Approximate values from a learned model for known or invented materials:

At the ML-r²SCAN level, YAu/CdS(0001) shows an interface energy of -1.75 J m-2.

At the ML-r²SCAN level, LaGa₂/InGaP₂(001) shows an interface energy of -0.14 J m-2.